Surrogate-model predictions for real and hypothetical materials

ML-DFT (r2SCAN) predicts that HfNbCr$_4$ (F$\bar{4}$3m) has a Young's modulus of 216 GPa. ML-DFT (r2SCAN) gives ScSn$_2$ (I4$_1$/amd) an imaginary part of the interband dielectric function at 1 eV of 44.7.